Surrogate-model predictions

With ML-predicted r2SCAN+rVV10, we obtain for a film of cubic Al(110) on hexagonal Tl(10-11) a work of separation of 1.08 J/m^2.